# Neural-network predictions

Crystal	Symmetry	Theory	Resistivity times mean free path [×10⁻¹⁶ Ω m²]
Co-Mn-Sn compound Co$_2$MnSn	I4/mmm	ML-r²SCAN	13.7
zirconium iron antimonide ZrFe$_4$Sb	F-43m	ML-r²SCAN	75